Estimated by a model fitted to DFT

ferroelectric orthorhombic HfO2, Mo_Hf-Co_i complex; ML-HSE06; binding energy for Mo_Hf(+1) + Co_i(+1) → Mo_Hf–Co_i(+2) 0.21 eV